Properties predicted by machine learning for known or invented materials (not first-principles results):

When YAg3BiSe5 (Pm) is calculated with ML-r2SCAN (remark: without LO-TO splitting), the ω_max(Γ) is 206 cm^-1.
We ran ML-r2SCAN+U on BeAl2VO6 (Pnma) and found that its valence-band hole effective mass is 9.7 m₀.
We ran an ML model of a dielectric-dependent hybrid + spin-orbit coupling on the interface of β-Al0.5In0.25Ga1.25O3 with β-Al1.25In0.25Ga0.5O3, coherently strained to (−201)-oriented β-Al1.5Ga0.5O3 (remark: this method failed a lab check) and found that its valence band discontinuity ΔE_v (positive if higher in β-Al0.5In0.25Ga1.25O3) is 0.28 eV.
We ran ML-r2SCAN on AcTh2P3 (Immm) and found that its shear modulus of elasticity is 53 GPa.
We ran ML-HSE06 on RbAlH5As3O12 (P-3m1) and found that its predicted band gap is 5.78 eV.
We ran ML-HSE06 on the (1 0 0) Zr2SiO6 surface (C2/c) (from the bulk band edges) and found that its ionisation energy is 8.37 eV.
We ran ML-PBEsol on K4Y16MnIn7N12 (P3m1) and found that its incompressibility is 64 GPa.
When Co4Sn9Bi3Rh4 (Cmmm) is calculated with ML-r2SCAN, the incompressibility is 104 GPa.
When Nb3WS8 (R3m) is calculated with ML-r2SCAN, the intraband plasma frequency is 1.55 eV.
We ran ML-r2SCAN+rVV10 with HSE06 band edges on a fluorine substitutional on selenium in indium monoselenide (C2/m) (remark: further charges may be stable) and found that its E(1+/0) - E_VBM is 1.33 eV.
We ran ML-r2SCAN on BaAgP3O9 (P2_12_12_1) and found that its electron effective mass m* is 0.56 m₀.
When WC/AlGaSb2(001) is calculated with ML-r2SCAN, the interface energy is 2.42 J/m^2.
We ran ML-r2SCAN on Zr2ZnB2 (P-6m2) and found that its incompressibility is 141 GPa.
We ran ML-DD-RSH-CAM on an antimony substitutional on germanium in TiPtGe (F-43m) (remark: further charges may be stable) and found that its E(1+/0) - E_VBM is 1.48 eV.
When Nb4AlC2N (P-6m2) is calculated with ML-r2SCAN, the intraband plasma frequency is 4.36 eV.
We ran ML-r2SCAN+rVV10 on melt-quenched amorphous Y-doped Nb2O5 (5 cation % Y) (remark: a learned potential made the glass) and found that its Young modulus is 66 GPa.
We ran ML-r2SCAN on amorphous Zn54Sb46 oxide (remark: a learned potential made the glass) and found that its static relative permittivity is 14.9.
When melt-quenched amorphous silicon-arsenic-tellurium-selenium (11 at.% Si, 17 at.% As, 66 at.% Te and 6 at.% Se) is calculated with ML-r2SCAN+D3 (remark: a learned potential made the glass), the formation energy per atom is 0.06 eV atom⁻¹.
We ran ML-r2SCAN+rVV10 on RbTlCaS3 (C2) and found that its average lattice thermal conductivity κ_L at 300 K without isotope scattering (Boltzmann transport equation, r2SCAN) is 0.94 W/mK.
We ran ML-PBEsol on CsAl3PtO8 (Cm) and found that its enthalpy of formation is -2.07 eV atom⁻¹.
We ran ML-r2SCAN on BaMgPdIn (Pc) and found that its intraband plasma frequency is 3.10 eV.
When a molybdenum substitutional on calcium in Cs4CaO5 (P-1) is calculated with ML-DD-RSH-CAM (remark: further charges may be stable), the E(0/1-) - E_VBM is 4.95 eV.
When crystalline AgRu on amorphous HfO2 with 2 O/nm² between them is calculated with ML-r2SCAN (remark: a learned potential made the glass; this method failed a lab check), the effective work function (EWF) is 4.82 eV.
When the interface of ZnSTe (Te fraction 0.8125) with In0.5625Al0.4375As0.4375P0.5625, coherently strained to (001)-oriented InP is calculated with ML-HSE06 + spin-orbit coupling (remark: this method failed a lab check), the conduction band discontinuity ΔE_c (positive if higher in In0.5625Al0.4375As0.4375P0.5625) is -0.41 eV.